Estimates, from a fitted model

Columns: ML-estimated band gap [electron volts]; ML-estimated formation enthalpy [eV per atom]; ML-estimated Debye temperature [K]
LiBaCoCl6: 3.39 -1.87 214
CeIn2.97Bi0.03S6: 1.09 -1.15 265
Na₃Yb₃Ni₂P₈Se₂₄: 1.12 -0.71 177
Ni4P2O9: 4.73 -1.93 575
KHoZnTe3: 1.75 -1.21 163
SiAg2HgSe3S (P1): 1.77 -0.35 171
YRbSe₂ (R3̄m, #166): 3.25 -2.00 236
AlInGaP₃: 2.34 -0.54 394
VCaHPb0.4Zn0.6O5: 2.94 -2.28 384
Fe0.6Cd0.4Te: 0.84 -0.25 169
NaYAs₂O₇: 5.07 -2.27 398
Sn0.8Ge0.2Se: 0.90 -0.41 189
KPrHgTe₃: 1.59 -1.09 138
As₄Pb₇.₆₅Sr₁.₃₅S₁₅: 1.62 -0.54 188
Zr2PrNa5HgSe9: 1.86 -1.42 209
Ti₀.₉₂Hf₀.₀₈PO₄: 2.48 -2.91 558
Ba₂As₀.₉Sb₁.₁Se₅: 1.34 -1.15 189
Cu0.1P1.86Au0.9S4: 1.95 -0.25 169
Ca2Bi3Cl13: 3.58 -1.57 163
Ag₂SrSnS₄ (I222, #23): 1.63 -0.86 194
Rb₂PdCl₄: 1.94 -1.65 163
Li2Si6O13 (C2/m): 8.34 -3.06 653
ordered Sn₁.₅Ge₀.₅BiS₄: 1.23 -0.46 212
TlAl₀.₉₂Fe₀.₀₈F₄: 4.37 -3.15 277